At the ML-r2SCAN+rVV10 level, Cs₃Se₄ (#12) shows a K0 of 14.5 GPa.

According to ML-DFT (r2SCAN), the B_Rh + Rh_B antisite pair in LaRh₄B₄ (#137) (charge: 0) has a swap energy ΔE_swap for two nearby atoms of 2.34 eV.